# Surrogate-model predictions

ML-r2SCAN+U run on SrY4O10 [Pmm2] finished: mh = 2.4 m₀